Approximate values: calculated results with some random noise added.

If you need the p-type SBH for Pm-3n V3Si(100) on Ibam Ba2ZnBi2(010) (remark: this method failed a lab check: a barrier's change between two metals on one substrate), approximate r2SCAN+rVV10 with HSE06 band edges gives 0.05 eV.
Estimated complex binding energy (B_Si′ + Ga_Si′ → (B_Si–Ga_Si)′′, positive if bound) for the B_Si-Ga_Si associate in diamond cubic Si (approximate r²SCAN): 0.08 eV.
When carbon substituted for arsenic or phosphorus at the interface between In0.5Ga0.5As and the InP(001) substrate (0.72 x 10^14 cm^-2) is treated with approximate r²SCAN, the E_seg (relative to bulk In0.5Ga0.5As) is about 0.1 eV.
For niobium trialuminide on top of indium phosphide (001) (remark: this method failed its lab check), we find the approximate r2SCAN with HSE06 band edges n-type SBH to be -0.4 eV.
[approximate r²SCAN] The (2+/1+) double donor level above the valence band for the N_O-Cu_i associate in α-Al2O3 (R-3c) is about 1.14 eV.
For the P_Si-Ti_Hf associate in hafnon (HfSiO4), the approximate r²SCAN minimum computed energy of the pair at 4.65 Å relative to the pair at its shortest separation (total charge +1) is about -0.1 eV.
The approximate r2SCAN+rVV10 with HSE06 band edges prediction for the band offset CBM(GeBi2Te4) − CBM(Cu2WS4) of GeBi2Te4 on Cu2WS4 is -0.50 eV.
Question: For a bismuth oxychloride/gallium(II) sulfide heterobilayer (remark: this method failed a lab check: barrier for holes), what is the band offset VBM(GaS) − VBM(BiOCl) in approximate r2SCAN+rVV10 with HSE06 band edges? Answer: 1.33 eV.
